Estimated by a model fitted to DFT

Q: What does ML-estimated r²SCAN+rVV10 give for orthorhombic ThSe2(100) covered by cubic CdTe(110)?
A: The W_sep is 0.31 J/m2.

Q: What does ML-estimated r²SCAN+rVV10 give for anti-ThCr2Si2-type La2BiO2(101) covered by cubic CoGa(110)?
A: The W_sep is 1.54 J/m2.